Machine-learning estimates for real and hypothetical materials.

Calculations on non-crystalline B$_{0.96}$Mg$_{0.04}$O$_{0.92}$N$_{0.37}$ with ML-r2SCAN meta-GGA (remark: a learned potential made the glass) yield a static dielectric constant of 4.32.
With ML-r2SCAN+rVV10, we obtain for non-crystalline Te$_{58}$Sb$_{29}$As$_{13}$ (remark: a learned potential made the glass) a formation energy of 0.04 eV/atom.